Machine-learning estimates for possibly hypothetical materials (not first-principles results)

| formula | method | remark | result |
|---|---|---|---|
| MgSeTe (81.25% Te)/HgCdTe (68.75% Hg) heterojunction grown on MgSe0.1875Te0.8125(110) | ML-HSE06 + spin-orbit coupling | this method failed a lab check | conduction-band offset (Hg0.6875Cd0.3125Te minus MgSe0.1875Te0.8125) -1.51 eV |
| AlGaAs (6.25% Al)/AlAsSb (56.25% Sb) heterojunction grown on InAs(001) | ML-HSE06 + spin-orbit coupling | this method failed a lab check | conduction-band offset (AlAs0.4375Sb0.5625 minus Al0.0625Ga0.9375As) 0.85 eV |
| In0.1875Al0.75Ga0.0625As0.1875P0.8125/AlAsP (87.5% P) heterojunction grown on GaAs(001) | ML-HSE06 + spin-orbit coupling | this method failed a lab check | conduction-band offset (AlAs0.125P0.875 minus In0.1875Al0.75Ga0.0625As0.1875P0.8125) -0.23 eV |
| InGaAs (50% In)/SiGe (3.125% Ge) heterojunction grown on Si0.75Ge0.25(001) | ML-HSE06 + spin-orbit coupling | this method failed a lab check | conduction-band offset (Si0.96875Ge0.03125 minus In0.5Ga0.5As) -0.15 eV |
| MgS0.5Se0.5/MgS0.3125Se0.4375Te0.25 on Hg0.3125Mg0.6875S(001) | ML-HSE06 + spin-orbit coupling | this method failed a lab check | conduction-band offset (MgS0.3125Se0.4375Te0.25 minus MgS0.5Se0.5) -0.01 eV |
| AlAs0.375P0.625/Hg0.125Cd0.875S0.9375Se0.0625 on GaAs(001) | ML-HSE06 + spin-orbit coupling | this method failed a lab check | conduction-band offset (Hg0.125Cd0.875S0.9375Se0.0625 minus AlAs0.375P0.625) -0.73 eV |
| In0.375Al0.625As/In0.5Ga0.5P on AlAs0.875Sb0.125(001) | ML-HSE06 + spin-orbit coupling | this method failed a lab check | conduction-band offset (In0.5Ga0.5P minus In0.375Al0.625As) -0.16 eV |
| Al0.875Ga0.125As0.0625Sb0.9375/AlP heterojunction grown on GaAs(001) | ML-HSE06 + spin-orbit coupling | this method failed a lab check | conduction-band offset (AlP minus Al0.875Ga0.125As0.0625Sb0.9375) -0.24 eV |
| Al0.5Ga0.5As0.625P0.375/In0.4375Al0.1875Ga0.375As on GaSb(001) | ML-HSE06 + spin-orbit coupling | this method failed a lab check | conduction-band offset (In0.4375Al0.1875Ga0.375As minus Al0.5Ga0.5As0.625P0.375) -0.33 eV |
| In0.375Al0.625As0.1875Sb0.8125/Hg0.5Zn0.5S0.3125Se0.6875 heterojunction grown on InP(110) | ML-HSE06 + spin-orbit coupling | this method failed a lab check | conduction-band offset (Hg0.5Zn0.5S0.3125Se0.6875 minus In0.375Al0.625As0.1875Sb0.8125) -1.01 eV |
| Si0.9375Ge0.0625/Si0.96875Sn0.03125 on Ge(110) | ML-HSE06 + spin-orbit coupling | this method failed a lab check | conduction-band offset (Si0.96875Sn0.03125 minus Si0.9375Ge0.0625) 0.01 eV |
| Hg0.625Zn0.375S0.8125Te0.1875/Zn0.0625Cd0.625Mg0.3125S on Zn0.0625Cd0.9375S(110) | ML-HSE06 + spin-orbit coupling | this method failed a lab check | conduction-band offset (Zn0.0625Cd0.625Mg0.3125S minus Hg0.625Zn0.375S0.8125Te0.1875) 0.83 eV |
| InGaAs (93.75% In)/In0.5625Al0.1875Ga0.25As heterojunction grown on InP(001) | ML-HSE06 + spin-orbit coupling | this method failed a lab check | conduction-band offset (In0.5625Al0.1875Ga0.25As minus In0.9375Ga0.0625As) 0.33 eV |
| InGaSb (6.25% In)/In0.9375Ga0.0625As0.0625Sb0.9375 heterojunction grown on GaSb(001) | ML-HSE06 + spin-orbit coupling | this method failed a lab check | conduction-band offset (In0.9375Ga0.0625As0.0625Sb0.9375 minus In0.0625Ga0.9375Sb) -0.20 eV |
| InAlAs (87.5% In)/InAsP (56.25% P) heterojunction grown on InP(110) | ML-HSE06 + spin-orbit coupling | this method failed a lab check | conduction-band offset (InAs0.4375P0.5625 minus In0.875Al0.125As) 0.06 eV |
| AlN/In0.0625Al0.1875Ga0.75N heterojunction grown on AlN(0001) | ML-HSE06 + spin-orbit coupling | this method failed a lab check | conduction-band offset (In0.0625Al0.1875Ga0.75N minus AlN) -1.43 eV |
| ZnO/In0.0625Al0.1875Ga0.75N heterojunction grown on GaN(0001) | ML-HSE06 + spin-orbit coupling | this method failed a lab check | conduction-band offset (In0.0625Al0.1875Ga0.75N minus ZnO) 0.39 eV |
| AlPSb (75% Sb)/AlP heterojunction grown on InAs(001) | ML-HSE06 + spin-orbit coupling | this method failed a lab check | conduction-band offset (AlP minus AlP0.25Sb0.75) -0.62 eV |
| MgSSe (12.5% Se)/Al0.5625Ga0.4375As0.9375Sb0.0625 heterojunction grown on GaAs(001) | ML-HSE06 + spin-orbit coupling | this method failed a lab check | conduction-band offset (Al0.5625Ga0.4375As0.9375Sb0.0625 minus MgS0.875Se0.125) -0.02 eV |
| In0.0625Al0.625Ga0.3125N/GaN heterojunction grown on In0.3125Al0.6875N(10−10) | ML-HSE06 + spin-orbit coupling | this method failed a lab check | conduction-band offset (GaN minus In0.0625Al0.625Ga0.3125N) -0.44 eV |
| AlGaAs (43.75% Al)/ZnMgS (6.25% Zn) heterojunction grown on Ge(110) | ML-HSE06 + spin-orbit coupling | this method failed a lab check | conduction-band offset (Zn0.0625Mg0.9375S minus Al0.4375Ga0.5625As) 0.02 eV |
| InAlSb (6.25% In)/In0.125Al0.875As0.9375Sb0.0625 heterojunction grown on InP(110) | ML-HSE06 + spin-orbit coupling | this method failed a lab check | conduction-band offset (In0.125Al0.875As0.9375Sb0.0625 minus In0.0625Al0.9375Sb) 0.10 eV |
| In0.125Al0.875P/In0.125Al0.1875Ga0.6875As on In0.25Ga0.75As(001) | ML-HSE06 + spin-orbit coupling | this method failed a lab check | conduction-band offset (In0.125Al0.1875Ga0.6875As minus In0.125Al0.875P) 0.12 eV |
| InAlP (50% In)/GaSb heterojunction grown on In0.4375Ga0.5625As(001) | ML-HSE06 + spin-orbit coupling | this method failed a lab check | conduction-band offset (GaSb minus In0.5Al0.5P) 0.26 eV |
| InP/In0.6875Al0.125Ga0.1875As0.75Sb0.25 on InP(001) | ML-HSE06 + spin-orbit coupling | this method failed a lab check | conduction-band offset (In0.6875Al0.125Ga0.1875As0.75Sb0.25 minus InP) -0.18 eV |
| InGaAs (75% In)/Zn0.8125Mg0.1875S0.5Se0.5 heterojunction grown on InP(110) | ML-HSE06 + spin-orbit coupling | this method failed a lab check | conduction-band offset (Zn0.8125Mg0.1875S0.5Se0.5 minus In0.75Ga0.25As) 0.53 eV |
| Al0.4375Ga0.5625As0.375P0.625/Al0.125Ga0.875As0.25P0.75 heterojunction grown on Ge(110) | ML-HSE06 + spin-orbit coupling | this method failed a lab check | conduction-band offset (Al0.125Ga0.875As0.25P0.75 minus Al0.4375Ga0.5625As0.375P0.625) -0.01 eV |
| InAs0.5625P0.4375/In0.5Al0.1875Ga0.3125As on Al0.4375Ga0.5625As(001) | ML-HSE06 + spin-orbit coupling | this method failed a lab check | conduction-band offset (In0.5Al0.1875Ga0.3125As minus InAs0.5625P0.4375) 0.22 eV |
| InAsP (62.5% P)/In0.125Al0.875As0.125Sb0.875 heterojunction grown on InP(110) | ML-HSE06 + spin-orbit coupling | this method failed a lab check | conduction-band offset (In0.125Al0.875As0.125Sb0.875 minus InAs0.375P0.625) 0.59 eV |
| InAlP (12.5% In)/In0.1875Al0.0625Ga0.75As heterojunction grown on InAs0.1875P0.8125(001) | ML-HSE06 + spin-orbit coupling | this method failed a lab check | conduction-band offset (In0.1875Al0.0625Ga0.75As minus In0.125Al0.875P) -0.22 eV |
| In0.1875Ga0.8125As0.3125Sb0.6875/In0.9375Al0.0625As on GaSb(001) | ML-HSE06 + spin-orbit coupling | this method failed a lab check | conduction-band offset (In0.9375Al0.0625As minus In0.1875Ga0.8125As0.3125Sb0.6875) -0.42 eV |
| InAlN (6.25% In)/InAlN (12.5% In) heterojunction grown on Al0.25Ga0.75N(0001) | ML-HSE06 + spin-orbit coupling | this method failed a lab check | conduction-band offset (In0.125Al0.875N minus In0.0625Al0.9375N) -0.39 eV |